Surrogate-model predictions

According to ML-r2SCAN+rVV10, cubic Pd16S7(110)/cubic CsBr(110) (remark: this method failed a lab check: work of separation) has a work of separation of 0.77 J/m².
According to ML-r2SCAN+rVV10, R-3m LaSb5O12(10-14) on R-3c InBO3(10-14) has a work of separation of 0.52 J/m².
According to ML-r2SCAN+rVV10, monoclinic CaTiSiO5(100)/cubic LiI(111) has a work of separation of 0.63 J/m².
At the ML-r2SCAN+rVV10 level, a film of Pb(111) on zircon-type HfSiO4(101) (remark: this method failed a lab check: a work of adhesion's change between two substrates) shows a work of separation of 0.71 J/m².
At the ML-r2SCAN+rVV10 level, a film of AgMg(110) on δ-MoN-type MoN(10−10) (remark: this method has passed no lab check, and failed one on pairs that react) shows a work of separation of 2.02 J/m².
At the ML-r2SCAN+rVV10 level, trigonal Ag2F(10-10)/trigonal Nd2O2S(0001) (remark: this method failed a lab check: work of separation) shows a work of separation of 1.34 J/m².
At the ML-r2SCAN+rVV10 level, Fm-3m LaTe(100) on Fm-3m Pt(100) shows a work of separation of 3.25 J/m².
At the ML-r2SCAN+rVV10 level, tetragonal Tb2O2Te(103)/orthorhombic BaZnF4(010) shows a work of separation of 0.9 J/m².